This document contains no calculations or measurements, only machine-learned estimates of what each named method would give. Some random noise has been added.

With exchange and correlation described by estimated DFT-r2SCAN, the segregation energy (best interface site versus semiconductor bulk, negative values favour pile-up) for an interface between NbGe2 (CrSi2 type) and SiGe(110) containing interstitial Mo (remark: an idealized interface) is -2.6 eV.
We consider an interstitial H atom at the buried interface of Ca-covered Si(100) (remark: an idealized interface), for which the estimated DFT-r2SCAN segregation energy (negative when the best interface site is more stable than a site inside the semiconductor) is -2.13 eV.
For the As_Si substitutional defect sitting between the Zr0.9Y0.1O1.95 film and the Si(100) surface (remark: an idealized interface; a learned potential made the glass), we find the estimated DFT-r2SCAN interfacial segregation energy to be -0.22 eV.
Turning to As substituting for Ge at the interface of FeGe on Ge(110) (remark: an idealized interface), the estimated DFT-r2SCAN segregation energy (best interface site versus semiconductor bulk, negative values favour pile-up) amounts to -1.26 eV.
We report the estimated DFT-r2SCAN segregation energy (energy change on moving the dopant from inside the semiconductor to its most stable interface site) for a substitutional Mg atom at the interface of HfO2 on Si(100) (remark: an idealized interface; a learned potential made the glass) as -1.4 eV.
The predicted dopant segregation energy for one Ga atom in place of a host Si atom at the interface that SiGe(100) forms with WIr (remark: an idealized interface), using estimated DFT-r2SCAN, is -0.6 eV.
The value we adopt for the estimated DFT-r2SCAN segregation energy per dopant atom of Sb at a site normally held by Si in the interfacial region of NbCr2 (relaxed from COD 1524739)/Si(111) (remark: an idealized interface) is about -0.91 eV.
